According to ML-r2SCAN, a (100)-oriented surface of orthorhombic Ga4Te3H4Se in #38 has a surface energy per unit area of 0.2 J m⁻².

According to ML-r2SCAN, a (100)-oriented surface of orthorhombic LaCu9AgPd3 in #38 has a surface energy per unit area of 1.4 J m⁻².

According to ML-r2SCAN, a (001)-oriented surface of tetragonal Ti4AgAl5 in #123 has a surface energy per unit area of 1.3 J m⁻².

At the ML-r2SCAN+rVV10 level, a (001)-oriented surface of monoclinic Te2Zn2Bi3 in #12 shows a surface energy per unit area of 0.3 J m⁻².

According to ML-r2SCAN+rVV10, a (112)-oriented surface of monoclinic K2CdI4 in #12 has a surface energy per unit area of 0.2 J m⁻².

At the ML-r2SCAN+rVV10 level, a (110)-oriented surface of orthorhombic MgZn2Se2S in #36 shows a surface energy per unit area of 0.5 J m⁻².

At the ML-r2SCAN level, a (100)-oriented surface of tetragonal ordered Mg0.5Zn0.5Se in #122 shows a surface energy per unit area of 0.6 J m⁻².

According to ML-r2SCAN+rVV10, a (100)-oriented surface of tetragonal Ba2LiAlGe2 in #127 has a surface energy per unit area of 0.7 J m⁻².

At the ML-r2SCAN level, a (100)-oriented surface of cubic LiHfIrSi in #216 shows a surface energy per unit area of 2.0 J m⁻².

At the ML-r2SCAN+rVV10 level, a (24-1)-oriented surface of monoclinic AgSb2S4 in #15 shows a surface energy per unit area of 0.3 J m⁻².

According to ML-r2SCAN, the (231) surface of Sc5Hf5Sb6 in Amm2 has a surface energy per unit area of 1.2 J m⁻².

According to ML-r2SCAN+rVV10, a (001)-oriented surface of tetragonal ordered Sr0.5Ca0.5Te in #123 has a surface energy per unit area of 0.5 J m⁻².